However they are worded, all statements below give machine-learned estimates of the named method's results, not calculations or measurements. Some random noise has been added.

For the pair binding energy for neutral defects (> 0 is attractive) for a vanadium interstitial next to a missing germanium atom in zinc-blende Si0.5Ge0.5 (compositionally ordered alloy), the surrogate HSE06 value is 2.5 eV.
Here the work of adhesion (energy per area to part the interface into relaxed surfaces, leaving the impurity where the energy is lower) for an interface holding 6.8 atoms of B per square nanometre between Sn(100) and PdCoO₂(011̄2) (remark: this method has passed no lab check, and failed one on pairs that react) is given by surrogate r²SCAN+rVV10 as 1.0 J/m2.
Within surrogate r2SCAN, the relaxed work of adhesion for Sn(100) on tetragonal zirconia-structured ZrO₂(001) with F at a dose of 3.5e14 cm^-2 between them (remark: not checked against measurements) comes to 1.1 J/m2.
Note on the Ti_i defect attached to the vacancy-dopant cluster In4V in α-Ge (remark: all defects neutral): incremental interstitial binding energy with surrogate HSE06 is 1.31 eV.
In the case of a defect pair of a substitutional Ta impurity and an interstitial Au atom in Si, the binding energy of the complex (> 0 is attractive) for neutral defects from surrogate HSE06 is 3.44 eV.
According to surrogate r2SCAN, the interfacial dopant segregation energy for an extra Pt atom between lattice sites at the interface of Si₃Ge(001) with an overlayer of amorphous Al₀.₅Ca₀.₅O₀.₉₁N₀.₂₃ (remark: an idealized interface; a learned potential made the glass) equals -0.8 eV.
For monolayer WSe₂ with Ga substituting for W sitting right next to one Ti atom adsorbed on the sheet, the surrogate HSE06 binding energy (drop in energy from two distant neutral defects to one neutral pair) is 3.3 eV.
The total binding energy (energy released on assembling the neutral cluster from isolated neutral defects) for a vacancy with one Te and two Mg on neighbouring lattice sites in Si (elemental silicon), according to surrogate HSE06, is 6.8 eV.
Next is the Al(111)/tetragonal zirconia-structured HfO₂(101) boundary decorated with Cl at a coverage of 0.43 ML (remark: not checked against measurements), where surrogate r2SCAN puts the work of separation (relaxed, with the impurity staying on whichever surface gives the lower energy) at about 0.7 J/m2.
